Predictions of a model fitted to DFT for real and hypothetical materials:

- BaAgAuGa2 (Imm2): ML-r2SCAN elastic modulus c12 28 GPa